Estimates for ideal, clean interfaces

orthorhombic LaRh (010) deposited on tetragonal La2O2Te (102)
functional: surrogate r2SCAN+rVV10
remark: this method failed a lab check: work of separation
ideal work of separation (W_sep): 0.88 J/m2

L12 Ni3Si (110) deposited on tetragonal Mn2Au (001)
functional: surrogate r2SCAN+rVV10
ideal work of separation (W_sep): 4.41 J/m2

P4/nmm PrOI(001) on R3m BaTiO3(11-20)
functional: surrogate r2SCAN+rVV10
ideal work of separation (W_sep): 0.27 J/m2

R-3m YOF(01-12) on Fm-3m CdF2(111)
functional: surrogate r2SCAN+rVV10
ideal work of separation (W_sep): 1.61 J/m2

C15 LuIr2 (110) deposited on tetragonal Hf3Ge (100)
functional: surrogate r2SCAN+rVV10
ideal work of separation (W_sep): 5.05 J/m2

cubic Fe (110) deposited on tetragonal Ba2PbO4 (112)
functional: surrogate r2SCAN+rVV10
remark: this method failed a lab check: work of separation
ideal work of separation (W_sep): 2.6 J/m2

Fm-3m NbC(100) on Pnma ZrGe(110)
functional: surrogate r2SCAN+rVV10
ideal work of separation (W_sep): 1.97 J/m2

tetragonal YSi2 (103) deposited on cubic LuPd (100)
functional: surrogate r2SCAN+rVV10
ideal work of separation (W_sep): 2.73 J/m2